Estimates from a network trained on simulations for materials that may not exist.

ML-r²SCAN gives SrGa2O4 (strontium gallate) (Ama2) (remark: without LO-TO splitting) a maximum zone-center phonon frequency (no LO-TO splitting) of 792 1/cm.
ML-r²SCAN predicts that Hf4Sc4AgN5 (I4/mcm) (remark: without LO-TO splitting) has a maximum zone-center phonon frequency (no LO-TO splitting) of 612 1/cm.
ML-B3LYP gives CuGaS2 (copper gallium sulfide) (I-42d) (remark: without LO-TO splitting) a maximum zone-center phonon frequency (no LO-TO splitting) of 364 1/cm.
ML-r²SCAN predicts that Li2Al2SiSe4S2 (Imm2) (remark: without LO-TO splitting) has a maximum zone-center phonon frequency (no LO-TO splitting) of 534 1/cm.
ML-r²SCAN gives SrSO4 (strontium sulfate) (Cmce) (remark: without LO-TO splitting) a maximum zone-center phonon frequency (no LO-TO splitting) of 1193 1/cm.
ML-r²SCAN predicts that Ba2CaCuGa2F14 (C2/c) (remark: without LO-TO splitting) has a maximum zone-center phonon frequency (no LO-TO splitting) of 585 1/cm.
ML-r²SCAN gives In13CuSn2S22 (P3) (remark: without LO-TO splitting) a maximum zone-center phonon frequency (no LO-TO splitting) of 343 1/cm.
ML-r²SCAN gives Sr3LaTa3O11(O2) (P1) (remark: without LO-TO splitting) a maximum zone-center phonon frequency (no LO-TO splitting) of 919 1/cm.
ML-r²SCAN gives Rb2KScF6 (Fm-3m) (remark: without LO-TO splitting) a maximum zone-center phonon frequency (no LO-TO splitting) of 547 1/cm.
ML-r²SCAN predicts that CaIn2C2 (P-3m1) (remark: without LO-TO splitting) has a maximum zone-center phonon frequency (no LO-TO splitting) of 682 1/cm.
ML-r²SCAN gives PtGa2 (Fm-3m) (remark: without LO-TO splitting) a maximum zone-center phonon frequency (no LO-TO splitting) of 170 1/cm.
ML-r²SCAN gives Na2BeGeS4 (I-4) (remark: without LO-TO splitting) a maximum zone-center phonon frequency (no LO-TO splitting) of 508 1/cm.